These calculated values have been blurred a little, so none is exact

When the B-Ca pair (B$_\text{Ga}$–Ca$_\text{Ga}$) in wurtzite GaN is calculated with approximate HSE06, the ε(0/-1) − E$_{v}$ is 0.88 eV.

We ran approximate HSE06 on C on O's site next to interstitial F in monoclinic HfO2 (P21/c) (remark: C_O–F_i(+5) can rearrange into a lower defect; C_O–F_i(+5) may not be converged; C_O–F_i can rearrange into a lower defect; the host may rearrange around C_O(+6); C_O(+6) may not be converged; F_i can rearrange into a lower defect) and found that its binding energy E$_{b}$ for (C$_\text{O}$–F$_\text{i}$)$^{•••••}$ formed from C$_\text{O}^{••••••}$ + F$_\text{i}$′ (energy released on pairing) is 1.49 eV.

When the Al-La pair (Al$_\text{Zr}$–La$_\text{Hf}$) in monoclinic HfZrO$_{4}$ (Pc) (ordered arrangement of the alloy atoms) is calculated with approximate HSE06 (remark: the host may rearrange around Al_Zr–La_Hf(+2); the host may rearrange around Al_Zr(+1); the host may rearrange around La_Hf(+2)), the binding energy E$_{b}$ for Fermi level at the host's own trapped hole's level (energy released on pairing) is 1.13 eV.

When the Ca-Hf pair (Ca$_\text{Al}$–Hf$_\text{Al}$) in corundum (Al$_{2}$O$_{3}$) is calculated with approximate HSE06 (remark: some electrons of Hf_Al(-2) may be the host's own), the binding energy E$_{b}$ for Fermi level at the conduction band minimum (energy released on pairing) is -0.17 eV.

When the C-N pair (C$_\text{Si}$–N$_\text{i}$) in 4H-SiC (P6$_{3}$mc) is calculated with approximate HSE06 (remark: C_Si–N_i(+2) can rearrange into a lower defect; the host may rearrange around C_Si–N_i(+2); C_Si–N_i can rearrange into a lower defect; N_i can rearrange into a lower defect), the binding energy E$_{b}$ for (C$_\text{Si}$–N$_\text{i}$)$^{••}$ formed from C$_\text{Si}^{×}$ + N$_\text{i}^{••}$ (energy released on pairing) is 3.48 eV.

When C on the O site in monoclinic ZrO$_{2}$ is calculated with approximate HSE06 (remark: the host may rearrange around C_O(+4)), the ε(+4/+3) − E$_{v}$ is 2.66 eV.

We ran approximate HSE06 on the N-N pair (N$_\text{O}$–N$_\text{O}$) in α-quartz SiO$_{2}$ (P3$_{2}$21) (remark: the host may rearrange around N_O–N_O(0); N_O–N_O(0) may not be converged) and found that its ε(+1/0) − E$_{v}$ is 2.31 eV.